Approximate values from a learned model (not simulated directly):

Within ML-r2SCAN, Hf on amorphous SiO2 (remark: a learned potential made the glass) is found to have a unrelaxed work of separation of 3.22 J/m². AgSc deposited on amorphous Al<sub>2</sub>O<sub>3</sub> was studied in ML-r2SCAN (remark: a learned potential made the glass), where its unrelaxed work of separation equals 3.10 J/m². Ta<sub>3</sub>In deposited on amorphous ZrO<sub>2</sub> was studied in ML-r2SCAN (remark: a learned potential made the glass), where its unrelaxed work of separation equals 1.58 J/m². Within ML-r2SCAN, crystalline MoTa deposited on amorphous Al<sub>2</sub>O<sub>3</sub>, interfacial oxygen 7 nm⁻² (remark: a learned potential made the glass) is found to have a unrelaxed work of separation of 1.75 J/m². Within ML-r2SCAN, Zn<sub>3</sub>Hf deposited on amorphous SiO<sub>2</sub> (remark: a learned potential made the glass) is found to have a unrelaxed work of separation of 0.45 J/m². largely disordered PbW deposited on amorphous ZrO<sub>2</sub> was studied in ML-r2SCAN (remark: a learned potential made the glass), where its unrelaxed work of separation equals 0.67 J/m². Within ML-r2SCAN, MoTa deposited on amorphous ZrO<sub>2</sub> (remark: a learned potential made the glass) is found to have a unrelaxed work of separation of 3.28 J/m². Within ML-r2SCAN, largely disordered LuZr deposited on amorphous Al<sub>2</sub>O<sub>3</sub>, interfacial oxygen 4.5 nm⁻² (remark: a learned potential made the glass) is found to have a unrelaxed work of separation of 3.78 J/m². largely disordered Al<sub>3</sub>Pb deposited on amorphous SiO<sub>2</sub> was studied in ML-r2SCAN (remark: a learned potential made the glass), where its unrelaxed work of separation equals 0.44 J/m². Within ML-r2SCAN, Re<sub>3</sub>Cu deposited on amorphous ZrO<sub>2</sub> (remark: a learned potential made the glass) is found to have a unrelaxed work of separation of 2.07 J/m². BiV deposited on amorphous Al<sub>2</sub>O<sub>3</sub> was studied in ML-r2SCAN (remark: a learned potential made the glass), where its unrelaxed work of separation equals 0.17 J/m². Within ML-r2SCAN, largely disordered MgNi on amorphous HfO2 (remark: a learned potential made the glass) is found to have a unrelaxed work of separation of 3.07 J/m². Within ML-r2SCAN, AlSn on amorphous HfO2 (remark: a learned potential made the glass) is found to have a unrelaxed work of separation of 1.55 J/m². Within ML-r2SCAN, BaPt on amorphous ZrO2 with 4.5 O/nm² between them (remark: a learned potential made the glass) is found to have a unrelaxed work of separation of 2.70 J/m². Within ML-r2SCAN, Fe<sub>3</sub>Y deposited on amorphous SiO<sub>2</sub> (remark: a learned potential made the glass) is found to have a unrelaxed work of separation of 2.39 J/m². SrZn deposited on amorphous Al<sub>2</sub>O<sub>3</sub> was studied in ML-r2SCAN (remark: a learned potential made the glass), where its unrelaxed work of separation equals 2.21 J/m².